Estimates for ideal, clean interfaces

crystal  theory  remark  result
Pb(111) in contact with GeO2(101) (rutile type)  surrogate r2SCAN+rVV10  this method failed a lab check: a work of adhesion's change between two substrates  interface separation energy 0.68 J/m2
cubic Li2Se(110) covered by cubic RbAu(100)  surrogate r2SCAN+rVV10  -  work of separation per unit area 0.6 J/m2
cubic LuS(100) covered by hexagonal WC(10-11)  surrogate r2SCAN+rVV10  -  work of separation per unit area 2.96 J/m2
cubic SrZrO3(110) covered by NaCl-type KH(110)  surrogate r2SCAN+rVV10  -  work of separation per unit area 0.9 J/m2
monoclinic CoGe(100) covered by hexagonal WC(10-10)  surrogate r2SCAN+rVV10  -  work of separation per unit area 3.61 J/m2
rhombohedral InF3(01-12) covered by hexagonal Nb4AlC3(0001)  surrogate r2SCAN+rVV10  this method failed a lab check: work of separation  work of separation per unit area 2.17 J/m2
Im-3m K(100) on R-3m Bi2Te2Se(0001)  surrogate r2SCAN+rVV10  this method failed a lab check: work of separation  work of separation per unit area 0.63 J/m2
tetragonal Bi2O2Se(101) covered by trigonal BaZnO2(10-10)  surrogate r2SCAN+rVV10  -  work of separation per unit area 1.08 J/m2